ML estimates (not first-principles results):

[ML-HSE06] MgSnTeO6 (P312): estimated band gap = 4.05 eV
[ML-HSE06] Rb2CeCuBr8 (P-1): estimated band gap = 1.81 eV
[ML-HSE06] Lu8Hf3Te18 (Cm): estimated band gap = 0.97 eV
[ML-DD-r2SCANH with spin-orbit coupling] CeGe3O8 (P1): estimated band gap = 5.20 eV
[ML-HSE06] CsKHgBr4 (P21/m): estimated band gap = 3.39 eV
[ML-G0W0 with spin-orbit coupling] C2H4N3O4PZn (Pca21): estimated band gap = 8.26 eV
[ML-HSE06] BaFeMg2N4 (Pmmn): estimated band gap = 1.43 eV
[ML-HSE06] CsScCoO3 (P1): estimated band gap = 3.60 eV
[ML-HSE06] KIn(SH)4 (I-4): estimated band gap = 4.13 eV
[ML-HSE06] LaV3Fe9Ag2O24 (P1): estimated band gap = 2.16 eV
[ML-HSE06] Li3Sc7Ge6N16 (P21/m): estimated band gap = 3.07 eV
[ML-HSE06] CuNiGeO4 (Imma): estimated band gap = 2.56 eV
[ML-HSE06] LiBiSe2 (Fd-3m): estimated band gap = 2.04 eV
[ML-HSE06] C18H15Cl6NO5 (P1): estimated band gap = 4.15 eV
[ML-DD-RSH-CAM with spin-orbit coupling] Cd2SiAg2SeS5 (Cm): estimated band gap = 1.93 eV
[ML-HSE06] KHf4Se8 (R-3m): estimated band gap = 0.00 eV
[ML-HSE06] Sr8Sb5I (I-4): estimated band gap = 1.68 eV
[ML-HSE06] K10Ce2Th3Te9S6 (C2/m): estimated band gap = 1.40 eV
[ML-HSE06] Rb2PaPuS4 (P1): estimated band gap = 0.09 eV
[ML-HSE06] ordered Zr0.25Ti0.75O2 (C2/c): estimated band gap = 4.20 eV
[ML-HSE06] TlIn(VO4)2 (R-3): estimated band gap = 3.76 eV
[ML-HSE06+D3] K3Np2Sc2TlBiS10 (P4/nnc): estimated band gap = 1.35 eV
[ML-HSE06] FrCs2Ga3Te6 (C2/c): estimated band gap = 2.07 eV
[ML-HSE06] VFeSi4 (P6222): estimated band gap = 0.09 eV